Estimates from a network trained on simulations for known or invented materials (not calculations).

ML-r2SCAN predicts that the cubic OsWV₂ (110) surface (No. 225) has a surface energy per unit area of 3.41 J/m^2.

ML-r2SCAN+rVV10 with HSE06 band edges gives a VTe₂ contact to ML PtSe₂ (remark: this method failed a lab check) an n-type barrier height of 0.81 eV.

ML-r2SCAN+rVV10 gives Se2O3F2 (P-1) a conduction-band effective mass of 1.29 m0.

ML-r2SCAN+rVV10 with HSE06 band edges predicts that a CoAl(110) coating on Nb₂O₅(111) (B-type pentoxide structure) has an n-type barrier height of 0.44 eV.